Estimates, from a fitted model

# ML-estimated thermal conductivity [W/mK]; ML-estimated hardness [GPa]
ZnRe₆GeAs₁₆: 4.44, 8.0
Zr₀.₇₆Y₀.₂₄O₁.₉₂₆: 2.26, 11.6
CsAgSe (space group Pnma): 0.51, 0.61
ZnSiPAs: 11.7, 10.3
Y₂Zr₂O₇: 2.21, 12.5
Sr₆TeS₅: 4.43, 2.20
Zr₃Zn₄Ni₃ (space group I4̄3d): 13.0, 7.8
P₃V: 9.5, 8.5